A fitted model's guesses for materials that may not exist.

Within ML-r2SCAN, LaNiCuRh2 in I-4m2 is found to have a ħω_p (max) of 3.14 eV. Within ML-r2SCAN+rVV10, BaCaRh in P2/c is found to have a ħω_p (max) of 2.51 eV. Within ML-r2SCAN, Ir13Bi2 in R-3m is found to have a ħω_p (max) of 4.42 eV. Within ML-r2SCAN, ErNiIn in P63/mmc is found to have a ħω_p (max) of 5.06 eV. La2ScPd2 in P4/mbm was studied in ML-r2SCAN, where its ħω_p (max) equals 2.91 eV. Within ML-r2SCAN, Ba14Sr9Si4Ni10 in I4/mmm is found to have a ħω_p (max) of 1.37 eV. Within ML-r2SCAN, Sr2Pd3AuAs4 in P-4m2 is found to have a ħω_p (max) of 4.35 eV. Au2InGe in Pmmn was studied in ML-r2SCAN, where its ħω_p (max) equals 6.79 eV.